| Formula | Space group | Theory | Remark | Highest zone-center phonon [cm-1] |
|---|---|---|---|---|
| Ti₂CdSbAs₂ | I4/mmm, no. 139 | ML-r²SCAN+rVV10 | without LO-TO splitting | 280 |
| HgIn₄P₄Se | R3m, no. 160 | ML-r²SCAN+rVV10 | without LO-TO splitting | 333 |
| BaPt2Ga | Cmc21 | ML-DFT-r2SCAN | without LO-TO splitting | 224 |
| La3Sc13O24 | C2 | ML-DFT-r2SCAN | without LO-TO splitting | 682 |
| Sr₂Cu₃Sn₃O₁₃ | R3c, no. 161 | ML-r²SCANh | without LO-TO splitting | 732 |
| TlAl₃₁N₃₂ | P4̄3m, no. 215 | ML-DFT-r2SCAN | without LO-TO splitting | 821 |
| ZnPtF₆ | P3̄1c, no. 163 | ML-DFT-r2SCAN | without LO-TO splitting | 636 |
| Li5Na3Ti4O12 | C2/m | ML-DFT-HSE06 | without LO-TO splitting | 778 |